Surrogate-model predictions

crystal; theory; remark; work of separation W_sep [J/m2]
cubic Nb₃Pt(110) grown on cubic actinium dihydride (110); ML-predicted r2SCAN+rVV10; -; 2.3
B2 TiRe(100) grown on rutile iridium oxide (100); ML-predicted r2SCAN+rVV10; -; 5.5
F-43m YNiBi(110) on Pnma CaSnO3(001); ML-predicted r2SCAN+rVV10; -; 1.9
hexagonal beryllium(101̄1) grown on hexagonal molybdenum ditelluride (0001); ML-predicted r2SCAN+rVV10; this method failed a lab check: work of separation; 0.4
platinum(111)–tantalum nitride (001) (rock salt structure) interface; ML-predicted r2SCAN+rVV10; this method has passed no lab check, and failed one on pairs that react; 4.3
tetragonal Mn₂Au(001) grown on CsCl-type LiTl(111); ML-predicted r2SCAN+rVV10; -; 2
fcc cobalt(111) grown on rhombohedral nickel(II) sulfide (112̄0); ML-predicted r2SCAN+rVV10; -; 2.9
titanium dioxide (101) (I4₁/amd) grown on hexagonal potassium phosphide (101̄0); ML-predicted r2SCAN+rVV10; -; 0.7